Q: What does ML-r2SCAN+rVV10 with HSE06 band edges give for Pm-3m TiRu(100) on Pbam Ca2SnO4(010) (remark: this method failed a lab check)?
A: The electron barrier height is 0.51 eV.

Q: What does ML-r²SCAN give for the Lu3Ni/a-Al2O3 interface, with 2 interfacial O atoms per nm² (remark: a learned potential made the glass)?
A: The unrelaxed W_sep is 3.95 J/m^2.

Task: estimate the ML-r²SCAN result for a Vac(Sc)^{0} center in Bi3Sc5O12 (space group Ia-3d) (in the scandium-rich limit).
Answer: E_f 10.76 eV

Q: What does ML-GGA-PBEsol give for the (11-20) face of CuBe4AlO6 (space group P63/mmc)?
A: The IP is 4.71 eV.

Q: What does ML-r²SCAN give for a dilute Pt solute in palladium (space group P63/mmc)?
A: The heat of solution ΔH_sol from the pure element is -0.10 eV.

Q: What does ML-r2SCAN+rVV10 give for glassy La49Sb18Se21Te12 (remark: a learned potential made the glass)?
A: The elastic modulus (E) is 46.4 GPa.

Task: estimate the ML-r²SCAN result for Y4In2O (space group I4/mmm).
Answer: estimated energy band gap 0.00 eV

Task: estimate the ML-r²SCAN result for the Ga3Al/a-Al2O3 interface (remark: a learned potential made the glass; this method failed a lab check).
Answer: gate electrode EWF 3.85 eV

Task: estimate the ML-r2SCAN+rVV10 result for TaRuSe4 in bilayer form (remark: this method failed a lab check).
Answer: work of separation 0.360 J/m^2

Task: estimate the ML-DD-r2SCANH result for Si2Al6O11 (space group C2/m).
Answer: estimated energy band gap 4.98 eV

Q: What does ML-r²SCAN give for Mg7Sb2F20 (space group C2/m)?
A: The high-frequency dielectric constant ε∞ is 2.32.

Q: What does ML-r2SCAN with HSE06 band edges give for a Eu(Zn) center in zinc silicon diarsenide (space group I-42d) (remark: further charges may be stable)?
A: The charge-state transition level (+/0) referenced to the VBM is 0.48 eV.